ML-r2SCAN+rVV10 gives SrP3 (space group C2/m) a vibrational free energy (50 K) of 43.5 meV/atom.
ML-r2SCAN gives Ni4MnSiB2 (space group I4/mcm) a vibrational free energy (50 K) of 55.4 meV/atom.
ML-r2SCAN predicts that NiSc2 (space group Fm-3m) has a vibrational free energy (50 K) of 29.2 meV/atom.
ML-r2SCAN predicts that Cu2Cd2Sr3As4 (space group P-3m1) has a vibrational free energy (50 K) of 22.5 meV/atom.
ML-r2SCAN gives CdGaInSe4 (space group P21/c) a vibrational free energy (50 K) of 24.4 meV/atom.
ML-r2SCAN+rVV10 predicts that CuGa2F8 (space group R-3m) has a vibrational free energy (50 K) of 55.8 meV/atom.
ML-r2SCAN+rVV10 gives Ga4In8Sb3P9 (space group P-43m) a vibrational free energy (50 K) of 34.5 meV/atom.
ML-r2SCAN+rVV10 gives Sn3La5S (space group Amm2) a vibrational free energy (50 K) of 19.0 meV/atom.
ML-r2SCAN predicts that CaGa2P2O7 (space group Cm) has a vibrational free energy (50 K) of 80.6 meV/atom.
ML-r2SCAN predicts that V2AuO4 (space group Imm2) has a vibrational free energy (50 K) of 68.9 meV/atom.
ML-r2SCAN predicts that Au2ZnCl8 (space group P21/c) has a vibrational free energy (50 K) of 30.2 meV/atom.
ML-r2SCAN+rVV10 gives GaAsSe4 (space group I-4) a vibrational free energy (50 K) of 27.8 meV/atom.
ML-r2SCAN predicts that CuZn2WO6 (space group P1) has a vibrational free energy (50 K) of 63.5 meV/atom.
ML-r2SCAN gives Sc3Sn9As4Ru6 (space group P63/mmc) a vibrational free energy (50 K) of 26.8 meV/atom.
ML-r2SCAN predicts that HoK3Si2O7 (space group P63/mcm) has a vibrational free energy (50 K) of 70.0 meV/atom.
ML-r2SCAN predicts that Ge2BIn (space group I-42d) has a vibrational free energy (50 K) of 47.3 meV/atom.